| Compound | Method | Remark | Electron barrier [eV] |
|---|---|---|---|
| Mo3Ge on a SiGe(001) substrate | ML-r2SCAN with HSE06 band edges | this method failed a lab check | 0.68 |
| TiCu2Al on a H-terminated diamond(001) substrate | ML-r2SCAN with HSE06 band edges | this method failed a lab check | 4.91 |
| Nb3Pt on a Ge(111) substrate | ML-r2SCAN with HSE06 band edges | this method failed a lab check | 0.52 |
| YAu on a H-terminated diamond(001) substrate | ML-r2SCAN with HSE06 band edges | this method failed a lab check | 3.79 |
| Pt2Sn3 on 3C-SiC(110) | ML-r2SCAN with HSE06 band edges | this method failed a lab check | 0.69 |
| NbGa3 on a GaAs(001) substrate | ML-r2SCAN with HSE06 band edges | this method failed a lab check | 0.56 |
| ScCo on an AlN(0001) substrate | ML-r2SCAN with HSE06 band edges | this method failed a lab check | 2.58 |
| VNi2 on a N-terminated diamond(001) substrate | ML-r2SCAN with HSE06 band edges | this method failed a lab check | 3.31 |
| Ta5B6 on AlN(0001) | ML-r2SCAN with HSE06 band edges | this method failed a lab check | 2.76 |
| ZrCo2 on a BP(110) substrate | ML-r2SCAN with HSE06 band edges | this method failed a lab check | 1.22 |
| Y2In on a GaN(000-1) substrate | ML-r2SCAN with HSE06 band edges | this method failed a lab check | 0.55 |
| Mo5Si3 on an AlSb(001) substrate | ML-r2SCAN with HSE06 band edges | this method failed a lab check | 0.99 |
| La3S4 on a β-Ga2O3(-201) substrate | ML-r2SCAN with HSE06 band edges | this method failed a lab check | -0.27 |
| WIr on F-terminated diamond(001) | ML-r2SCAN with HSE06 band edges | this method failed a lab check | 1.36 |
| AuGa on a Si(111) substrate | ML-r2SCAN with HSE06 band edges | this method failed a lab check | 0.74 |
| Lu on Si(110) | ML-r2SCAN with HSE06 band edges | this method failed a lab check | 0.35 |
| W2B on a Ge(111) substrate | ML-r2SCAN with HSE06 band edges | this method failed a lab check | 0.58 |
| Hf2Ni on ZnSe(001) | ML-r2SCAN with HSE06 band edges | this method failed a lab check | 1.02 |
| Zr3In on an AlN(000-1) substrate | ML-r2SCAN with HSE06 band edges | this method failed a lab check | 0.69 |
| LaPt2 on AlP(110) | ML-r2SCAN with HSE06 band edges | this method failed a lab check | 0.75 |
| Pt2Si on a GaN(000-1) substrate | ML-r2SCAN with HSE06 band edges | this method failed a lab check | 1.02 |
| TiAl2 on an α-Ga2O3(0001) substrate | ML-r2SCAN with HSE06 band edges | this method failed a lab check | -0.04 |
| V3Rh on a CdTe(001) substrate | ML-r2SCAN with HSE06 band edges | this method failed a lab check | 0.52 |
| Y2Au on an AlGaN2(0001) substrate | ML-r2SCAN with HSE06 band edges | this method failed a lab check | 1.16 |